Neural-network predictions for real and hypothetical materials

ML-r²SCAN run on ScTcGa (Imma), (121) surface finished: E_vac − E_F = 3.94 eV
ML-r²SCAN run on MgSnO3 (Pbca), Mg and Sn on each other's sites, charge: 0 finished: site-exchange energy for two neighboring atoms = 0.93 eV
ML-r²SCAN+U run on FeV3O11 (C2/c), (10-1) surface, from the bulk band edges finished: VBM depth below vacuum = 8.23 eV
ML-r²SCAN run on In2Cu22Ni5Sn3 (C2/m) (remark: without LO-TO splitting) finished: highest-frequency Γ mode without LO–TO splitting = 281 1/cm